We used a machine-learned model to estimate what the named method would give for every value below; these are not calculations or measurements. Some random noise has been added.

ML-estimated r2SCAN predicts the relaxed separation work for Ag(001) on molybdenum disilicide-structured WSi$_{2}$(001) with Cl at a dose of 6.5e14 cm^-2 where the two meet (remark: not checked against measurements) to be 0.37 J/m2.
Property: interfacial work of separation; system: In(101) deposited over F at a dose of 9.3e14 cm^-2 on FeB-structured TiSi(001) (remark: not checked against measurements); ML-estimated r2SCAN value: 0.4 J/m2.
Here the film-substrate work of separation (including relaxation, with the impurity remaining on the surface where it is more stable) for an overlayer of Pd(111) on rock salt-structured TiN(110) with 0.92 ML of O at the buried interface (remark: this method has passed no lab check, and failed one on pairs that react) is given by ML-estimated r²SCAN+rVV10 as about 0.8 J/m2.
Here the impurity-modified work of separation for the interface between Ga(010) and FeSi-structured CoSi(001) containing 3.1 Cl atoms per square nanometre (remark: not checked against measurements) is given by ML-estimated r2SCAN as 1.21 J/m2.
When a film of Sn(100) on TiSi$_{2}$(010) (C54 type) with a sheet density of 6.6e14 Cl atoms per cm² at the interface (remark: not checked against measurements) is treated with ML-estimated r2SCAN, the relaxed interfacial work of separation is about 0.1 J/m2.
The film-substrate work of separation (including relaxation, with the impurity remaining on the surface where it is more stable) that ML-estimated r²SCAN+rVV10 assigns to Rh(111) on olivine-structured BeAl$_{2}$O$_{4}$(100) with B at a dose of 7.3e14 cm^-2 where the two meet (remark: this method failed a lab check: a work of adhesion's change between two substrates) is 2.8 J/m2.
System: a layer of Tl(0001) on a substrate of rock salt-structured TiC(001) with B impurities at 1.0e15 cm⁻² sandwiched between them (remark: not checked against measurements); functional: ML-estimated r2SCAN; relaxed film-substrate work of separation: 0.9 J/m2.
The relaxed separation work obtained with ML-estimated r²SCAN+rVV10 for the Ni(111)/ilmenite-structured ZnTiO$_{3}$(0001) interface after the addition of H impurities at 6.0e14 cm⁻² (remark: this method failed a lab check: a work of adhesion's change between two substrates) is 1.0 J/m2.
Method: ML-estimated r²SCAN+rVV10; property: relaxed work of separation (cost per unit area of detaching the film, with the impurity on the more favourable face); structure: an overlayer of Cr(110) on lithium niobate-structured LiTaO$_{3}$(10$\bar{1}$0) with Zr at a coverage of 0.17 ML at the buried interface (remark: this method failed a lab check: a work of adhesion's change between two substrates); value: 1.66 J/m2.
In the ML-estimated r²SCAN+rVV10 description of an overlayer of Sn(100) on Ti-terminated 312 MAX-structured Ti$_{3}$SiC$_{2}$(0001) with O at 12.3 atoms per nm² at the buried interface (remark: this method has passed no lab check, and failed one on pairs that react), the relaxed work of separation (impurity left on the energetically preferred surface) is about 0.6 J/m2.
ML-estimated r2SCAN predicts the work of separation for Ca(001) on B-terminated aluminium diboride-structured ZrB$_{2}$(0001) with P at a coverage of 1.14 ML trapped beneath the film (remark: not checked against measurements) to be 0.7 J/m2.
Next is the Sb(0001)/TiO$_{2}$(110) (rutile type) interface after the addition of 4.2 O atoms per square nanometre (remark: this method failed a lab check: a work of adhesion's change between two substrates), where ML-estimated r²SCAN+rVV10 puts the work of separation after relaxation at 1.0 J/m2.
